UNa2TeO7 in Ama2 | ML-r2SCAN and HSE06 | ε_s 12.0
ScRhO3 (scandium rhodium oxide) in P2_1/c | ML-r2SCAN meta-GGA | ε_s 19.7
ordered Sr0.2Ba0.8O in C2/m | ML-r2SCANh | ε_s 39.5
CdCl2 in P2/m | ML-r2SCAN and r2SCAN+rVV10 | ε_s 6.9